1. RuAl(110) on CeO2(110) (fluorite structure): ML-r2SCAN+rVV10 with HSE06 band edges φBn 0.74 eV
2. Ti(0001) on Sb2O3(100) (valentinite structure): ML-r2SCAN+rVV10 with HSE06 band edges φBn 1.02 eV
3. Pt(001)/InTaO4(010): ML-r2SCAN+rVV10 with HSE06 band edges φBn 2.30 eV
4. Rh(001)/ZnTiO3(10−14): ML-r2SCAN+rVV10 with HSE06 band edges φBn 1.76 eV
5. Ta(110) on BaO(001) (rock salt structure): ML-r2SCAN+rVV10 with HSE06 band edges φBn -0.15 eV
6. Al(001)/ZnWO4(010): ML-r2SCAN+rVV10 with HSE06 band edges φBn 0.27 eV
7. Pd(001)/MgGa2O4(001): ML-r2SCAN+rVV10 with HSE06 band edges φBn 1.99 eV
8. Co(0001)/Sn-terminated SrSnO3(010): ML-r2SCAN+rVV10 with HSE06 band edges φBn 0.91 eV
9. CuPd(110)/CeO2(111): ML-r2SCAN+rVV10 with HSE06 band edges φBn 0.86 eV
10. Ru(0001)/BaWO4(001): ML-r2SCAN+rVV10 with HSE06 band edges φBn 2.04 eV
11. Pt(111)/PbF2(110): ML-r2SCAN+rVV10 with HSE06 band edges φBn 3.34 eV
12. CuZn(110)/LaAlO3(11−20): ML-r2SCAN+rVV10 with HSE06 band edges φBn 1.59 eV
13. TiN(001)/BaO(110): ML-r2SCAN+rVV10 with HSE06 band edges φBn -0.05 eV
14. Re(0001)/Sr-terminated SrHfO3(010): ML-r2SCAN+rVV10 with HSE06 band edges φBn 2.22 eV
15. Co(0001)/corundum-structured In2O3(0001): ML-r2SCAN+rVV10 with HSE06 band edges φBn -0.25 eV
16. Mg(0001)/Ti-terminated CaTiO3(010): ML-r2SCAN+rVV10 with HSE06 band edges φBn 0.07 eV
17. Ga(010) on YTaO4(010) (M′-fergusonite structure): ML-r2SCAN+rVV10 with HSE06 band edges φBn 1.04 eV
18. Pb(111)/ZrO2-terminated BaZrO3(001): ML-r2SCAN+rVV10 with HSE06 band edges φBn 1.69 eV
19. Al(111)/SnO2-terminated BaSnO3(001): ML-r2SCAN+rVV10 with HSE06 band edges φBn -0.53 eV
20. Cu3Au(111)/AlF3(10−10): ML-r2SCAN+rVV10 with HSE06 band edges φBn 2.61 eV
21. Pb(111)/rutile-structured TiO2(101): ML-r2SCAN+rVV10 with HSE06 band edges φBn 0.39 eV
22. Ag(001)/Ca-terminated CaZrO3(010): ML-r2SCAN+rVV10 with HSE06 band edges φBn 2.39 eV
23. Co(0001)/ZnAl2O4(001): ML-r2SCAN+rVV10 with HSE06 band edges φBn 2.65 eV
24. Ni(001)/MgTiO3(10−14): ML-r2SCAN+rVV10 with HSE06 band edges φBn 1.23 eV